Please note that all values here are machine-learned estimates of the indicated method's results, not actual calculations or measurements. Some random noise has been added.

Density functional theory with estimated r2SCAN puts the relaxed work of separation for bixbyite-type Y2O3(110) coated with Ni(111), with an amount of Cl equivalent to 0.54 ML at the boundary (remark: not checked against measurements) at 0.49 J/m2.
The estimated r2SCAN+rVV10 relaxed film-substrate work of separation for the Au(001)/FeB-type TiSi(110) stack with an amount of O equivalent to 0.54 ML between the layers (remark: this method has passed no lab check, and failed one on pairs that react) is 1.28 J/m².
Question: For an interface holding 7.5 H atoms per square nanometre between Rh(111) and Hf-ended orthorhombic perovskite-type SrHfO3(101) (remark: not checked against measurements), what is the relaxed work of adhesion in estimated r2SCAN? Answer: 0.6 J/m².
At the estimated r2SCAN+rVV10 level, the work of separation (relaxed, with the impurity staying on whichever surface gives the lower energy) for Sc(0001)/TiSi-ended Ti5Si3(0001) (Mn5Si3 structure) with an amount of O equivalent to 0.94 ML between film and substrate (remark: this method has passed no lab check, and failed one on pairs that react) is 1.87 J/m2.
System: Cu(111) on HfO2(111) (baddeleyite structure) with 12.3 Mn atoms per square nanometre where the two meet (remark: this method failed a lab check: a work of adhesion's change between two substrates); functional: estimated r2SCAN+rVV10; relaxed separation work (lower of the values for leaving the impurity on the film or on the substrate): 2.0 J/m2.
For the work of adhesion (energy per area to part the interface into relaxed surfaces, leaving the impurity where the energy is lower) of Ti(0001) on LaScO3(010) (orthorhombic perovskite structure) with an amount of S equivalent to 0.46 ML trapped beneath the film (remark: this method failed a lab check: a work of adhesion's change between two substrates), estimated r2SCAN+rVV10 yields about 1.67 J/m2.
This section concerns the Co(0001)/X1 oxyorthosilicate-type La2SiO5(100) interface with Cr impurities at 7.6e14 cm⁻² (remark: this method failed a lab check: a work of adhesion's change between two substrates), whose work of separation in estimated r2SCAN+rVV10 is 1.7 J/m2.
Estimated r2SCAN+rVV10 | Pt(111) on PtCoO2(01-12) (delafossite structure) with O at an areal density of 11.6 nm^-2 where the two meet (remark: this method has passed no lab check, and failed one on pairs that react) | work of separation (relaxed, with the impurity staying on whichever surface gives the lower energy) | about 1.5 J/m²
Turning to a layer of Zn(0001) on a substrate of NbB(111) (CrB structure) with F at an areal density of 13.4 nm^-2 sandwiched between them (remark: this method has passed no lab check, and failed one on pairs that react), the estimated r2SCAN+rVV10 work of separation (relaxed, with the impurity staying on whichever surface gives the lower energy) amounts to 0.56 J/m2.
The work of separation (relaxed separated slabs minus the joined interface, per unit area, with the impurity on its preferred side) for AgMg(110) on Si-ended 312 MAX-type Ti3SiC2(0001) with H at a dose of 2.2e14 cm^-2 where the two meet (remark: this method has passed no lab check, and failed one on pairs that react), according to estimated r2SCAN+rVV10, is about 1.8 J/m².
For the Cr(110)/NaF(001) (rock salt structure) boundary decorated with 8.0e14 Cl atoms per square centimetre (remark: not checked against measurements), the relaxed work of separation (cost per unit area of detaching the film, with the impurity on the more favourable face) at the estimated r2SCAN level of theory is 0.09 J/m2.
According to estimated r2SCAN+rVV10, the relaxed film-substrate work of separation for Cd(0001) in contact with B-ended aluminium diboride-type ZrB2(0001) across an interface containing N at a dose of 3.8e14 cm^-2 (remark: this method has passed no lab check, and failed one on pairs that react) equals about 1.3 J/m².
For Y-ended aluminium diboride-type YB2(11-21) covered first with 5.4 H atoms per square nanometre and then with Ba(110) (remark: this method has passed no lab check, and failed one on pairs that react), the interfacial work of separation expected from estimated r2SCAN+rVV10 is about 1.08 J/m2.
For the Ti(0001)/NbO(110) (niobium monoxide structure) boundary decorated with Ti at a dose of 5.3e14 cm^-2 (remark: not checked against measurements), the separation energy per unit area (after relaxation, impurity kept on the side that minimizes the energy) at the estimated r2SCAN level of theory is 4.6 J/m².
